Formula & Symmetry & System & Method & Median v$_g$ (heat carriers) [km s⁻¹] \\
\hline
YCrSO6 & P-31c & at 300 K & ML-r2SCAN+U & 3.73 \\
CrLuO$_3$ & Pnma & calculated at 300 K & ML-r2SCAN+U & 3.03 \\
SrPr2ZnO5 & I4/mcm & at 300 K & ML-r2SCAN meta-GGA & 2.68 \\
CoO$_6$SnTi$_2$ & Amm2 & calculated at 300 K & ML-r2SCAN meta-GGA & 2.97 \\